Calculated results with some random noise added

c-In2O3, Mg in place of one In atom paired with a F interstitial
functional: approximate HSE06
remark: Mg_In–F_i can rearrange into a lower defect; F_i can rearrange into a lower defect
defect-pair binding energy for Mg_In(-1) + F_i(-1) → Mg_In–F_i(-2): -0.62 eV